# Values estimated by a neural network for possibly hypothetical materials (not calculations)

compound, functional, remark, elastic modulus [GPa]
La23Ti8.1Y7.3O61.6 glass, ML-r²SCAN+rVV10, a learned potential made the glass, 90
"arsenic-antimony-selenium glass (10 at.% As, 13 at.% Sb and 77 at.% Se)", ML-r²SCAN+rVV10, a learned potential made the glass, 15
"glassy cobalt-nickel-boron (63 at.% Co, 26 at.% Ni and 11 at.% B)", ML-r2SCAN meta-GGA, a learned potential made the glass; the modulus is about 15% above a fully relaxed glass's, 149
Si23B5.8Ti5.5O65.7 glass, ML-r²SCAN+rVV10, a learned potential made the glass, 54
Al16.3Si9.6Ti6P3.5O64.5 glass, ML-r²SCAN+rVV10, a learned potential made the glass, 94
"glassy iron-molybdenum-phosphorus (79 at.% Fe, 5 at.% Mo and 16 at.% P)", ML-r2SCAN meta-GGA, a learned potential made the glass; the modulus is about 15% above a fully relaxed glass's, 148
CoB glass, ML-r2SCAN meta-GGA, a learned potential made the glass; the modulus is about 15% above a fully relaxed glass's, 222
amorphous Zr53Ti27Ta20 oxide, ML-r²SCAN+rVV10, a learned potential made the glass, 125